Machine-learning estimates, not calculations

Fm-3m HfN(100) on P63/mmc Zn(0001) by surrogate r²SCAN+rVV10 -> ideal work of separation 1.77 J m⁻²
tetragonal SeO₂(100)/tetragonal AgGaS₂(110) by surrogate r²SCAN+rVV10 -> ideal work of separation 0.42 J m⁻²
cubic NbC(100)/monoclinic TaAs₂(201̄) by surrogate r²SCAN+rVV10 -> ideal work of separation 1.41 J m⁻²
trigonal La₂O₃(0001)/cubic CdF₂(111) by surrogate r²SCAN+rVV10 -> ideal work of separation 1.33 J m⁻²
cubic HfN(100)/cubic Cu₁₅Si₄(100) by surrogate r²SCAN+rVV10 -> ideal work of separation 2.48 J m⁻²
I4/mmm SnF4(001) on F-43m CuI(100) by surrogate r²SCAN+rVV10 -> ideal work of separation 0.35 J m⁻²
hexagonal MoS₂(0001)/orthorhombic BiTaO₄(010) by surrogate r²SCAN+rVV10 -> ideal work of separation 0.25 J m⁻²
Ir(111) bonded to Mo₂N(101) by surrogate r²SCAN+rVV10 (remark: this method has passed no lab check, and failed one on pairs that react) -> ideal work of separation 4.09 J m⁻²
orthorhombic PdSi(101)/cubic AuZn(110) by surrogate r²SCAN+rVV10 -> ideal work of separation 2.27 J m⁻²
cubic HfRu(110)/tetragonal Mo₅Si₃(110) by surrogate r²SCAN+rVV10 -> ideal work of separation 4.12 J m⁻²
cubic Ni₃Si(110)/cubic Ti₃AlN(110) by surrogate r²SCAN+rVV10 -> ideal work of separation 5.58 J m⁻²
cubic Nb(110)/orthorhombic ZrSi(010) by surrogate r²SCAN+rVV10 -> ideal work of separation 4.4 J m⁻²
Ce(001) on TiC(110) (rock salt structure) by surrogate r²SCAN+rVV10 (remark: this method has passed no lab check, and failed one on pairs that react) -> ideal work of separation 4.19 J m⁻²
tetragonal CuInSe₂(101)/orthorhombic BaTiO₃(100) by surrogate r²SCAN+rVV10 -> ideal work of separation 0.46 J m⁻²
tetragonal NbIr(101)/trigonal AlPO₄(0001) by surrogate r²SCAN+rVV10 (remark: this method failed a lab check: work of separation) -> ideal work of separation 2.1 J m⁻²
hexagonal NbB₂(101̄1)/hexagonal Ta₅N₆(0001) by surrogate r²SCAN+rVV10 -> ideal work of separation 2.82 J m⁻²
tetragonal Nb₄O₅(201)/trigonal BaZnO₂(101̄0) by surrogate r²SCAN+rVV10 (remark: this method failed a lab check: work of separation) -> ideal work of separation 1.9 J m⁻²
hexagonal Mg(101̄0)/tetragonal MgH₂(101) by surrogate r²SCAN+rVV10 (remark: this method failed a lab check: work of separation) -> ideal work of separation 0.73 J m⁻²
cubic BeSe(111)A/cubic ZrO₂(111) by surrogate r²SCAN+rVV10 -> ideal work of separation 1.7 J m⁻²
trigonal SrSb₂O₆(112̄0)/orthorhombic NdGaO₃(110) by surrogate r²SCAN+rVV10 -> ideal work of separation 2.04 J m⁻²
cubic SrTl(111)/trigonal TiS₂(0001) by surrogate r²SCAN+rVV10 (remark: this method failed a lab check: work of separation) -> ideal work of separation 1.56 J m⁻²
cubic TmTl(100)/cubic ZrB₁₂(100) by surrogate r²SCAN+rVV10 -> ideal work of separation 3.76 J m⁻²
Pm-3m PdCu3(100) on Pnma SrSnO3(010) by surrogate r²SCAN+rVV10 (remark: this method failed a lab check: work of separation) -> ideal work of separation 1.86 J m⁻²
monoclinic ZrTe₃(001)/orthorhombic TiB(101) by surrogate r²SCAN+rVV10 -> ideal work of separation 2.77 J m⁻²